Calculated results with some random noise added

compound  system  method  remark  thermodynamic +6/+5 level above the valence band [eV]
monoclinic HfO2  S on O's site next to interstitial N  approximate HSE06  S_O–N_i(+6) may not be converged; S_O–N_i(+5) can rearrange into a lower defect; S_O–N_i(+5) may not be converged; S_O–N_i can rearrange into a lower defect; a level of S_O–N_i may be missing  0.79